Q: What does ML-r²SCAN+rVV10 give for 42ZnO–40SnO2–18SiO2 glass (mol%) (remark: a learned potential made the glass)?
A: The Young's modulus of elasticity is 104 GPa.